These calculated values have been blurred a little, so none is exact.

System: orthorhombic Sr3Sn2O7 (100) grown on cubic GaAs (100); functional: approximate r2SCAN+rVV10 with HSE06 band edges; conduction band offset (Sr3Sn2O7 relative to GaAs): -0.33 eV.
The value we adopt for the approximate r2SCAN+rVV10 with HSE06 band edges conduction band offset (Cu2MgSiS4 relative to CaPtO3) of Pmn21 Cu2MgSiS4(010) on Cmcm CaPtO3(010) is about 1.69 eV.
The predicted conduction band offset (ZnSiN2 relative to GeAsSe) for Pna21 ZnSiN2(010) on Pnna GeAsSe(001), using approximate r2SCAN+rVV10 with HSE06 band edges, is about 2.6 eV.
What does approximate r2SCAN+rVV10 with HSE06 band edges give for the conduction band offset (GaN relative to P) of cubic GaN (110) grown on orthorhombic P (010)? -0.55 eV.
For a system consisting of tetragonal PbTiO3 (100) grown on monoclinic Bi2In4S9 (100), the approximate r2SCAN+rVV10 with HSE06 band edges conduction band offset (PbTiO3 relative to Bi2In4S9) is 0.40 eV.
For chalcopyrite CuBS2 (101) grown on orthorhombic GeSe (100), the conduction band offset (CuBS2 relative to GeSe) at the approximate r2SCAN+rVV10 with HSE06 band edges level of theory is about 1.19 eV.
The entry for Fd-3m Ge(100) on I-42m Cu2HgGeS4(001) records the approximate r2SCAN+rVV10 with HSE06 band edges conduction band offset (Ge relative to Cu2HgGeS4) as 0.34 eV.
The approximate r2SCAN+rVV10 with HSE06 band edges functional places the conduction band offset (PbZrO3 relative to PtS2) for Pbam PbZrO3(011) on P-3m1 PtS2(0001) at about 0.7 eV.
Here the conduction band offset (Zr2N2S relative to CrCl3) for β-Zr2N2S (0001) grown on rhombohedral CrCl3 (0001) is given by approximate r2SCAN+rVV10 with HSE06 band edges as 0.6 eV.
[approximate r2SCAN+rVV10 with HSE06 band edges] The conduction band offset (Cu2HgSiTe4 relative to Ga2Te5) for tetragonal Cu2HgSiTe4 (001) grown on tetragonal Ga2Te5 (121) is 0.31 eV.
We consider monoclinic BiS2 (110) grown on rhombohedral MoS2 (0001), for which the approximate r2SCAN+rVV10 with HSE06 band edges conduction band offset (BiS2 relative to MoS2) is 0.4 eV.
With approximate r2SCAN+rVV10 with HSE06 band edges, the conduction band offset (InAs relative to HfO2) for F-43m InAs(110) on P42/nmc HfO2(100) is about -2.94 eV.
For Pnma Sb2S3(100) on Cmc21 Ge2ON2(110), the approximate r2SCAN+rVV10 with HSE06 band edges conduction band offset (Sb2S3 relative to Ge2ON2) is -0.82 eV.
For Pn-3m SiC2N4(100) on P213 RuSi(100), the approximate r2SCAN+rVV10 with HSE06 band edges conduction band offset (SiC2N4 relative to RuSi) is about 3.8 eV.
For a system consisting of orthorhombic Rb2S3 (010) grown on hexagonal GaN (11-20), the approximate r2SCAN+rVV10 with HSE06 band edges conduction band offset (Rb2S3 relative to GaN) is about -0.45 eV.
The conduction band offset (MgF2 relative to Bi2Te3) for P42/mnm MgF2(100) on R-3m Bi2Te3(0001), according to approximate r2SCAN+rVV10 with HSE06 band edges, is 3.08 eV.
Entry for Ia-3 Lu2O3(100) on I-42m Cu2ZnGeS4(001): approximate r2SCAN+rVV10 with HSE06 band edges conduction band offset (Lu2O3 relative to Cu2ZnGeS4) = 2.49 eV.
The conduction band offset (CaCl2 relative to BP) that approximate r2SCAN+rVV10 with HSE06 band edges assigns to orthorhombic CaCl2 (100) grown on cubic BP (100) is 2.0 eV.
